ML-r²SCAN predicts that a neutral Mn-site vacancy (V$_{Mn}$) in monoclinic Mn$_{2}$Se (#12) (in the manganese-rich limit) has a formation energy of 0.34 eV.
ML-r²SCAN predicts that orthorhombic Ti$_{3}$InN (#65) has a mean linear CTE at 300 K of 7.6 ×10⁻⁶ K⁻¹.
ML-r²SCAN+rVV10 gives amorphous Al53La35Si12 oxynitride with 50% N (remark: a learned potential made the glass) a formation energy per atom of -2.38 eV/atom.
ML-r²SCAN+rVV10 with HSE06 band edges predicts that the RuAl(110)/V$_{2}$O$_{5}$(001) interface has an n-type SBH of 0.41 eV.
ML-r²SCAN with hybrid band edges gives a Zr$_{0.7}$Sn$_{0.3}$O$_{2}$/GaN gate stack (remark: a learned potential made the glass; this method failed a lab check) a conduction band discontinuity (barrier for electrons) of 0.49 eV.
ML-r²SCAN gives tetragonal Li$_{2}$RaGeS$_{4}$ (#121) a shear modulus μ of 21.8 GPa.
ML-r²SCAN+rVV10 gives the (11-20) surface of Y2Sn (P63/mmc) an electron work function of 3.53 eV.
an ML model of the study of adsorption in HSE06 (starting from r²SCAN's structures) gives the (001) orthorhombic LiMgAsO$_{4}$ surface (#62) an adsorption energy E$_{ads}$ of OH calculated with the HSE06 hybrid functional of 2.03 eV.
ML-r²SCAN gives the (201) monoclinic SrMgZnSi$_{2}$ surface (#12) an E$_{surf}$ of 0.78 J/m2.
ML-r²SCAN gives the (10-2) surface of CuNbSe2 (P21/m) an electron work function of 4.73 eV.
ML-r²SCAN predicts that the (110) β-strontium monouranate surface (from the bulk band edges) has an ionization energy of 5.73 eV.
ML-r²SCAN and r²SCAN+rVV10 gives orthorhombic Rb$_{12}$Tl$_{18}$Te$_{2}$Se$_{3}$Cl$_{20}$ (#65) a total (electronic + ionic) dielectric constant of 15.5.